Surrogate-model predictions

ML-estimated HSE06 gives Hf on Al's site next to interstitial Cr in w-AlN a pair binding energy for a Fermi level at the conduction band's bottom of 1.44 eV. ML-estimated HSE06 predicts that the Br_S-C_i pair in 2H-MoS2 has a binding energy (attraction positive) for Br_S(+1) + C_i(+1) → Br_S–C_i(+2) of -0.41 eV. ML-HSE06 gives Sb on Si's site next to interstitial K in 3C-SiC (space group F-43m) a fixed-charge binding energy for Sb_Si(+1) + K_i(+1) → Sb_Si–K_i(+2) of -0.43 eV. ML-estimated HSE06 predicts that the C_O substitutional defect with one N atom in place of a host O atom as its nearest neighbour in argutite (GeO2) has a charge-neutral pair binding energy of 1.42 eV. estimated HSE06 predicts that the N_O-Sn_Y pair in bixbyite Y2O3 has a defect-pair binding energy for N_O(+3) + Sn_Y(+1) → N_O–Sn_Y(+4) of 0.13 eV. ML-HSE06 gives a nearest-neighbor pair of a P atom occupying a Sn site and In in place of one Sn atom in alpha-SnO (space group P4/nmm) a binding energy evaluated at the valence band's top of 0.34 eV. estimated HSE06 predicts that the Sc_Zn-V_O complex in crystalline InGaZnO4, with Ga and Zn ordered in rows has an equilibrium binding energy at mid-gap of -0.82 eV. ML-HSE06 gives Hf on Mg's site next to interstitial Fe in rock-salt MgO a binding energy (attraction positive) for Hf_Mg(+2) + Fe_i(0) → Hf_Mg–Fe_i(+2) of 0.36 eV. ML-HSE06 predicts that the In monovacancy and a single Ca atom replacing In side by side in bixbyite In2O3 has an energy lowering upon pairing, Ca_In(0) + v_In(+2) → Ca_In–v_In(+2) of 1.39 eV. estimated HSE06 gives Sc on Hf's site next to interstitial F in polar orthorhombic HfO2 (space group Pca21) a binding energy associated with Sc_Hf(-1) + F_i(-1) → Sc_Hf–F_i(-2) of 0.03 eV. estimated HSE06 gives one Ti atom in place of a host Zn atom immediately neighbouring W on the Zn sublattice in zinc-blende ZnS a Fermi-level-dependent binding energy at mid-gap of -0.04 eV. estimated HSE06 predicts that a Mn atom at an interstitial site beside Cl substituting for O in Si2N2O (space group Cmc21) has a neutral-state association energy of 1.38 eV. ML-predicted HSE06 gives the N interstitial immediately neighbouring one O atom in an interstitial position in α-quartz SiO2 (space group P3221) a binding energy (positive if they attract) (N_i(+1) + O_i(0) → N_i–O_i(+1)) of 2.35 eV. ML-estimated HSE06 gives Ge on Ce's site next to interstitial Na in fluorite CeO2 a binding energy (positive if they attract) (Ge_Ce(0) + Na_i(+1) → Ge_Ce–Na_i(+1)) of 0.54 eV. estimated HSE06 gives Sn on Al's site next to interstitial Be in theta-Al2O3 a charge-neutral pair binding energy of 1.28 eV. ML-HSE06 predicts that the Fe_Ga-La_Ga pair in wurtzite GaN has a binding energy, neutral complex from neutral partners of 0.13 eV. surrogate HSE06 predicts that a nearest-neighbor pair of Na on the Zn site and a C_O substitution in zincite (ZnO) has a stabilization energy of the pair in C_O(+4) + Na_Zn(-1) + 2 h⁺ → C_O–Na_Zn(+5) of 4 eV. estimated HSE06 predicts that a Cd atom occupying a Zr site next to Na in place of one Hf atom in HfZrO4 (space group Pc) (an ordered alloy) has an energy lowering upon pairing, Cd_Zr(-1) + Na_Hf(-1) → Cd_Zr–Na_Hf(-2) of 0.69 eV. ML-predicted HSE06 predicts that Sn occupying one Ge site and an extra Mn atom between lattice sites on neighbouring sites in diamond-cubic Ge has a binding energy evaluated at the valence band's top of 0.07 eV. surrogate HSE06 gives one Si atom in place of a host O atom as a nearest neighbour of the H_i defect in wurtzite BeO an association energy for Si_O(0) + H_i(+1) → Si_O–H_i(+1) of 1.96 eV. ML-HSE06 predicts that the Fe-on-Zr substitution directly beside substitutional Cl on the O site in monoclinic ZrO2 (space group P21/c) has a binding energy of the +4 complex of 0.13 eV. estimated HSE06 gives a P atom occupying a Ti site beside N substituting for O in anatase TiO2 a pair binding energy (N_O(+7) + P_Ti(+1) → N_O–P_Ti(+8)) of 0.35 eV. ML-HSE06 predicts that Ca on Ga's site next to Mg on In's site in In0.5Ga0.5As, with In and Ga in alternate (001) planes (the real alloy is mostly random) has a charge-neutral pair binding energy of 0.01 eV. ML-estimated HSE06 predicts that chlorine in place of one oxygen atom paired with gallium on the oxygen site in tetragonal SrTiO3 has a binding energy (positive if they attract) (between neutral defects) of 1.07 eV. ML-estimated HSE06 predicts that a nearest-neighbor pair of a Pt atom occupying a Si site and As on the Ge site in SiGe, ordered as zinc blende (the real alloy is random) has a fixed-charge binding energy for As_Ge(+1) + Pt_Si(0) → As_Ge–Pt_Si(+1) of 0.43 eV. ML-estimated HSE06 predicts that a nearest-neighbor pair of Si in place of one O atom and Hf replacing a Ga atom in β-Ga2O3 has a binding energy (positive if they attract) (Hf_Ga(+1) + Si_O(+2) → Hf_Ga–Si_O(+3)) of -0.93 eV. surrogate HSE06 gives Ga on B's site next to interstitial Li in BN (space group F-43m) a stabilization energy of the pair in Ga_B(0) + Li_i(+1) → Ga_B–Li_i(+1) of 0.27 eV. ML-predicted HSE06 gives I on O's site next to In on Cu's site in cuprite Cu2O a E_B (neutral) of 0.52 eV. ML-estimated HSE06 predicts that C in place of one Te atom paired with a Te vacancy in zinc-blende CdTe (space group F-43m) has a complex binding energy, C_Te(0) + v_Te(+2) → C_Te–v_Te(+2) of 0.45 eV. ML-estimated HSE06 gives substitutional As on the La site immediately neighbouring one Co atom in an interstitial position in hexagonal La2O3 a binding energy (positive if they attract) (between neutral defects) of 1.19 eV. ML-predicted HSE06 gives the F_As-Ni_i pair in zinc-blende AlAs a binding energy (positive if they attract) (F_As(0) + Ni_i(0) → F_As–Ni_i(0)) of 0.82 eV. surrogate HSE06 predicts that a complex of As replacing a Ga atom and a Sb vacancy in zinc-blende GaSb (space group F-43m) has a binding energy (attraction positive) for As_Ga(0) + v_Sb(-1) → As_Ga–v_Sb(-1) of 1.14 eV.